Rough figures, taken from calculations and perturbed at random.

With exchange and correlation described by approximate DFT-HSE06, the impurity segregation energy (interface minus bulk GaAs) for substitutional C on the As site at the Al0.25Ga0.75As/GaAs(001) interface (1.56×10¹⁴ per cm²) is about -0.09 eV.
Applied to the magnesium-fluorine pair (Mg_{Ti}–F_{O}) in anatase TiO2 (I41/amd, No. 141) (remark: the host may rearrange around F_O–Mg_Ti(+1)), approximate DFT-r2SCAN gives the association energy for F_{O}^• + Mg_{Ti}^× ⇌ (F_{O}–Mg_{Ti})^• (energy released on pairing) as about 0.31 eV.
Based on approximate r2SCAN with HSE06 band edges, the n-type SBH for Yb3Si5 on F-terminated diamond(001) (remark: this method failed its lab check) is estimated at about 0.9 eV.
Going by approximate DFT-HSE06, the migration barrier along [0 0 1] for copper diffusing interstitially in zircon-type HfSiO4 (charge state +1) should be 0.2 eV.
Approximate DFT-HSE06 puts the (1+/0) defect level above the top of the valence band for a sulfur substitutional (S_{Ge}) in Ge at 0.4 eV.
Estimated E_form(vacancy) for vacancy-mediated titanium diffusion on the molybdenum sublattice in Mo (approximate DFT-r2SCAN): about 2.80 eV.
The migration barrier along [0 0 1] for hydrogen diffusing interstitially in zircon-type HfSiO4 (charge state +1), according to approximate DFT-HSE06, is about 0.3 eV.
The barrier to long-range migration in three dimensions obtained with approximate DFT-HSE06 for chromium diffusing interstitially in wurtzite BeO (charge state 0, unpaired electrons: 4) is about 1.52 eV.
The approximate DFT-HSE06 value of the association energy for neutral defects (energy released on pairing) for Na on Zn's site next to Na on Zn's site in wurtzite ZnO (P63mc) (remark: a level of Na_Zn may be missing) is about 0.7 eV.
Question: For the potassium-carbon pair (K_{i}–C_{O}) in α-quartz SiO2 (P3221, No. 154) (remark: C_O–K_i(+3) may not be converged; C_O–K_i(+2) may not be converged; the host may rearrange around C_O–K_i(+3)), what is the (3+/2+) defect level above the top of the valence band in approximate DFT-HSE06? Answer: 1.2 eV.
Using approximate DFT-r2SCAN, we find that the energy on the substitutional site in the interior of Ge relative to the main interface site for substitutional S on Ge or Si sites at the Si0.5Ge0.5/Ge(001) interface (1.55×10¹⁴ per cm²) (remark: the alloy is an ordered stand-in) is 0.25 eV.
Modelling F migration by the vacancy mechanism in In2O3 (Ia-3, bixbyite, on O's site, paired with a vacancy of O, charge +3) (remark: The guest and the vacancy have formal charges of one sign, so they may repel, and be kept together only by the definition) with approximate DFT-r2SCAN, one finds that the energy of the highest-lying transition state in which the impurity atom moves is 0.8 eV.
